Surrogate-model predictions

{"compound": "Pb(111)/Ta-terminated TaN(101̄1) (tungsten carbide structure)", "method": "ML-r²SCAN+rVV10", "remark": "this method has passed no lab check, and failed one on pairs that react", "work of separation [J/m²]": 2.4}